Machine-learning estimates, not calculations

Calculations on P-4m2 InGaAs2(100) [zincblende (110)] on F-43m GaAs(110) with ML-estimated r2SCAN+rVV10 yield a work of separation of 1.64 J/m2. Calculations on Fm-3m Co2MnSi(111) on I4/mcm TiSb2(101) with ML-estimated r2SCAN+rVV10 yield a work of separation of 3.13 J/m2. With ML-estimated r2SCAN+rVV10, we obtain for P6/mmm YCu5(0001) on F-43m AlSb(111)B (remark: this method failed a lab check: work of separation) a work of separation of 2.3 J/m2. Calculations on rhombohedral PdCoO<sub>2</sub>(0001)/oP<sub>10</sub>-CrB<sub>4</sub>(001) with ML-estimated r2SCAN+rVV10 yield a work of separation of 5.27 J/m2. With ML-estimated r2SCAN+rVV10, we obtain for orthorhombic Sr<sub>3</sub>As<sub>4</sub>(010)/orthorhombic Sr<sub>3</sub>P<sub>4</sub>(010) a work of separation of 1.22 J/m2. With ML-estimated r2SCAN+rVV10, we obtain for Pd(001) on a LaGaO<sub>3</sub>(100) substrate (remark: this method failed a lab check: a work of adhesion's change between two substrates) a work of separation of 1.56 J/m2. Calculations on Fm-3m NiSi2(110) on Pnma CoB(210) with ML-estimated r2SCAN+rVV10 yield a work of separation of 3.45 J/m2. With ML-estimated r2SCAN+rVV10, we obtain for Cmcm CrB(010) on Pc Ag2ZnSiS4(010) (remark: this method failed a lab check: work of separation) a work of separation of 1.9 J/m2. With ML-estimated r2SCAN+rVV10, we obtain for hexagonal Nb<sub>4</sub>AlC<sub>3</sub>(0001)/L12 VIr<sub>3</sub>(111) a work of separation of 5.53 J/m2. Calculations on P63/mcm Zr5Si3(10-11) on P-3m1 TiTe2(0001) with ML-estimated r2SCAN+rVV10 yield a work of separation of 1.68 J/m2. With ML-estimated r2SCAN+rVV10, we obtain for orthorhombic CuSbS<sub>2</sub>(001)/α-Li<sub>3</sub>N(11-20) a work of separation of 1.47 J/m2. Calculations on cubic MgPd(110)/eulytite-type Bi<sub>4</sub>Ge<sub>3</sub>O<sub>12</sub>(110) with ML-estimated r2SCAN+rVV10 (remark: this method failed a lab check: work of separation) yield a work of separation of 1.69 J/m2. Calculations on I4/mcm Ta2B(101) on I41md NbAs(103) with ML-estimated r2SCAN+rVV10 yield a work of separation of 3.45 J/m2. Calculations on fluorite CaF<sub>2</sub>(110)/cubic Li<sub>2</sub>AgSb(110) with ML-estimated r2SCAN+rVV10 yield a work of separation of 0.96 J/m2. With ML-estimated r2SCAN+rVV10, we obtain for L10 NbIr(101)/trigonal SnSe<sub>2</sub>(0001) (remark: this method failed a lab check: work of separation) a work of separation of 2.86 J/m2. With ML-estimated r2SCAN+rVV10, we obtain for orthorhombic Pt<sub>2</sub>Ge<sub>3</sub>(100)/tetragonal SnO<sub>2</sub>(110) (remark: this method failed a lab check: work of separation) a work of separation of 1.83 J/m2. With ML-estimated r2SCAN+rVV10, we obtain for triclinic HfZrO<sub>4</sub>(001) [baddeleyite (001)]/α-CdP<sub>2</sub>(010) a work of separation of 0.65 J/m2. Calculations on tetragonal CuAu(001)/bcc Cs(111) with ML-estimated r2SCAN+rVV10 yield a work of separation of 1.01 J/m2. With ML-estimated r2SCAN+rVV10, we obtain for Fm-3m Cu(100) on P6/mmm AlB2(0001) a work of separation of 3.48 J/m2. Calculations on monoclinic Pt<sub>6</sub>Si<sub>5</sub>(001)/fcc Pt(111) with ML-estimated r2SCAN+rVV10 yield a work of separation of 4.59 J/m2. With ML-estimated r2SCAN+rVV10, we obtain for hexagonal TaB<sub>2</sub>(10-12)/tetragonal CuMnAs(100) a work of separation of 3.21 J/m2. Calculations on rhombohedral CuAlO<sub>2</sub>(01-12)/orthorhombic Pb<sub>2</sub>OClF(010) with ML-estimated r2SCAN+rVV10 yield a work of separation of 0.65 J/m2. Calculations on Pm-3n Nb3Ge(111) on P3121 IrGe4(0001) with ML-estimated r2SCAN+rVV10 yield a work of separation of 3.75 J/m2. Calculations on tetragonal Cr<sub>5</sub>B<sub>3</sub>(112)/L12 CuAu<sub>3</sub>(100) with ML-estimated r2SCAN+rVV10 yield a work of separation of 3.69 J/m2.